| crystal | symmetry | system | method | ionization potential (IP) [eV] |
|---|---|---|---|---|
| tetragonal ordered Mg0.4Cd0.6Se0.2S0.8(100) surface | I-4m2 | from the bulk band edges | ML-HSE06 | 6.6 |
| tetragonal HfBeAs2(001) surface | I-42d | from the bulk band edges | ML-r²SCAN | 5.4 |
| tetragonal HfBa3Se5(201) surface | P4/mbm | from the bulk band edges | ML-HSE06 | 4.6 |
| tetragonal LaNbO4(101) surface | I41/amd | from the bulk band edges | ML-r²SCAN | 5.6 |
| monoclinic ZnCa2AsN(001) surface | P21/m | from the bulk band edges | ML-r2SCAN+rVV10 | 2.4 |
| NpTeO6 | R-3 | (01-18) surface, from the bulk band edges | ML-r²SCAN | 7.8 |
| monoclinic LiGdW2O8 (lithium gadolinium tungstate) | P2/c | (011) surface plane, from the bulk band edges | ML-HSE06 | 8.7 |
| monoclinic C7H10N2(11-1) surface | P21/c | from the bulk band edges | ML-r2SCAN+rVV10 | 5.0 |